Formula	Symmetry	Method	Remark	Result
a-Hf0.5B0.4In0.1O1.75	-	ML-r²SCAN+rVV10	a learned potential made the glass	formation energy per atom -3.12 eV/atom
orthorhombic RuCoB2	Pmn2_1, no. 31	ML-DFT (r2SCAN)	-	unscreened plasma frequency 3.29 eV
HgCd2S3	I-4	ML-DFT (r2SCAN)	-	electron effective mass m* 0.117 m₀
HfN0.52O1.22 on SiGe	-	ML-r²SCAN with hybrid band edges	a learned potential made the glass; this method failed a lab check	ΔE_c (barrier for electrons) 1.41 eV